1. orthorhombic Si2CN4(100) with a cubic HoS(100) overlayer: ML-r2SCAN+rVV10 with HSE06 band edges (remark: this method failed a lab check; 4f levels left out) Schottky barrier height for electrons 2.49 eV